compound, functional, remark, result
cubic BeTe(110) on a rhombohedral Ga2O3(01-12) substrate, ML-r²SCAN+rVV10 with HSE06 band edges, -, valence band offset Ev(BeTe) − Ev(Ga2O3) 3.9 eV
cubic Y3Al5O12(100) on a hexagonal GaN(11-20) substrate, ML-r²SCAN+rVV10 with HSE06 band edges, -, valence band offset Ev(Y3Al5O12) − Ev(GaN) -1.8 eV
"cubic C(100) on a tetragonal CaO2(001) substrate, coincidence cell 2", ML-r²SCAN+rVV10 with HSE06 band edges, -, valence band offset Ev(C) − Ev(CaO2) -0.3 eV
cubic CsH(100) on a tetragonal CaZnF4(112) substrate, ML-r²SCAN+rVV10 with HSE06 band edges, -, valence band offset Ev(CsH) − Ev(CaZnF4) 5.1 eV
cubic Si(110) on a trigonal ZrS2(0001) substrate, ML-r²SCAN+rVV10 with HSE06 band edges, -, valence band offset Ev(Si) − Ev(ZrS2) 0.7 eV
monoclinic ZnWO4(110) on a rhombohedral GeTe(11-20) substrate, ML-r²SCAN+rVV10 with HSE06 band edges, -, valence band offset Ev(ZnWO4) − Ev(GeTe) -3.9 eV
"rhombohedral RbHoS2(0001) on a cubic MgO(100) substrate, coincidence cell 2", ML-r²SCAN+rVV10 with HSE06 band edges, 4f levels left out, valence band offset Ev(RbHoS2) − Ev(MgO) 4.1 eV
rhombohedral KLaS2(10-14) on a tetragonal SrHCl(001) substrate, ML-r²SCAN+rVV10 with HSE06 band edges, -, valence band offset Ev(KLaS2) − Ev(SrHCl) 0.9 eV
"orthorhombic Zn2SnO4(010) [spinel (110)] on a ZnMoO4(110) [P2/c] substrate, coincidence cell 2", ML-r²SCAN+rVV10 with HSE06 band edges, -, valence band offset Ev(Zn2SnO4) − Ev(ZnMoO4) 0.9 eV
tetragonal AlInAs2(100) [zincblende (110)] on a hexagonal ZnO(10-10) substrate, ML-r²SCAN+rVV10 with HSE06 band edges, -, valence band offset Ev(AlInAs2) − Ev(ZnO) 2.1 eV
P-4m2 CdZnTe2(001) [zincblende (100)] on Fm-3m CaTe(100), ML-r²SCAN+rVV10 with HSE06 band edges, -, valence band offset Ev(CdZnTe2) − Ev(CaTe) 0.3 eV
trigonal HfSe2(0001) on a trigonal SrMg2As2(0001) substrate, ML-r²SCAN+rVV10 with HSE06 band edges, -, valence band offset Ev(HfSe2) − Ev(SrMg2As2) -0.7 eV